Compound	Symmetry	Functional	ε<sub>s</sub>
monoclinic CaCuCr<sub>4</sub>O<sub>8</sub>	No. 8	ML-r2SCAN+U and HSE06	12